Q: What does ML-DFT-r2SCAN give for PtNi2Ge4 (R-3m, no. 166)?
A: The plasma frequency is 6.00 eV.

Task: estimate the ML-DFT-r2SCAN result for Au3Ag8Pd (P2/m, no. 10).
Answer: plasma frequency 7.13 eV

Task: estimate the ML-DFT-r2SCAN result for Rh5VSc2B2 (P4/mbm, no. 127).
Answer: plasma frequency 3.06 eV

Task: estimate the ML-DFT-r2SCAN result for CuRu3In2 (Pc, no. 7).
Answer: plasma frequency 3.47 eV